Surrogate-model predictions for materials that may not exist

We ran ML-r2SCAN+rVV10 on the TiSe2/ZrSe2 monolayer junction and found that its unrelaxed W_sep is 0.25 J/m².
When the Ni(111)/InSe monolayer junction is calculated with ML-r2SCAN+rVV10, the unrelaxed W_sep is 1.01 J/m².
When monolayer GaTe on ZrSiSe is calculated with ML-r2SCAN+rVV10, the unrelaxed W_sep is 0.28 J/m².
We ran ML-r2SCAN+rVV10 on monolayer WSSe (S side down) on Mg(10-10) and found that its unrelaxed W_sep is 0.56 J/m².
When the PtTe/BiOBr monolayer junction is calculated with ML-r2SCAN+rVV10, the unrelaxed W_sep is 0.24 J/m².
We ran ML-r2SCAN+rVV10 on the Ir(111)/PtS2 monolayer junction and found that its unrelaxed W_sep is 1.78 J/m².
We ran ML-r2SCAN+rVV10 on monolayer SnSe2 on Os(0001) and found that its unrelaxed W_sep is 5.05 J/m².
We ran ML-r2SCAN+rVV10 on the Rh(110)/phosphorene monolayer junction and found that its unrelaxed W_sep is 5.04 J/m².